A fitted model's guesses for known or invented materials (not calculations):

When Fe3Hf4 (space group Immm) is calculated with ML-r2SCAN meta-GGA (remark: without LO-TO splitting), the highest zone-center phonon is 239 cm-1.
When OsSbSe (space group P21) is calculated with ML-G0W0 with spin-orbit coupling, the estimated band gap is 1.3 eV.
We ran ML-r²SCAN+rVV10 on P3121 GeO2(10-10) on F-43m ZnS(111)B, fit 2 (remark: this method failed a lab check) and found that its work of separation is 1.7 J/m².
We ran ML-r2SCAN meta-GGA on amorphous Al2O3 with a crystalline Ti3Mg metal gate, with 7 interfacial O atoms per nm² (remark: a learned potential made the glass) and found that its unrelaxed work of separation is 2.3 J/m².
We ran ML-r2SCAN meta-GGA on Ba3Mo2N4 (space group Cmcm) and found that its formation energy is -0.8 eV/atom.
We ran ML-r²SCAN with hybrid band edges on amorphous Ta0.9La0.1O2.4/InGaAs2 (remark: a learned potential made the glass; this method failed a lab check) and found that its electron barrier is 2.1 eV.
When Zr2Rh3In (space group P-3m1) is calculated with ML-r2SCAN meta-GGA, the formation energy is -0.8 eV/atom.
We ran ML-r²SCAN+rVV10 with HSE06 band edges on a bcc W(111) contact on orthorhombic ThS2(001) (remark: this method failed a lab check) and found that its electron barrier is 0.1 eV.
We ran ML-HSEsol on Ba8La4Pd7PtO28 (space group P3m1) and found that its estimated band gap is 2.3 eV.
When Ba4CaMgAg3Sb4P (space group P-1) is calculated with ML-HSE06 hybrid DFT, the estimated band gap is 0.8 eV.
We ran ML-r2SCAN meta-GGA on NaLiLaBiTe2O2 (space group P21/c) and found that its electron effective mass is 0.4 m_e.
We ran ML-r²SCAN+rVV10 on (La2O3)0.59(Ga2O3)0.41 glass (remark: a learned potential made the glass) and found that its formation energy is -3.1 eV/atom.
When an In-on-S antisite defect in SrIn2S4 (space group Fddd) (under the most favorable growth conditions for the defect) is calculated with ML-r²SCAN with HSE06 band edges (remark: further charges may be stable), the formation energy with Fermi level in mid gap is 1.9 eV.
When Ti2MoGe2 (space group P4/mbm) is calculated with ML-DFT (PBEsol), the bulk modulus is 171 GPa.
We ran ML-r²SCAN+rVV10 on Li4SbH (space group Cmc21) and found that its estimated band gap is 1.8 eV.
When Zr2Si on InGaP2(001) is calculated with ML-r²SCAN with HSE06 band edges (remark: this method failed a lab check), the electron barrier is 0.8 eV.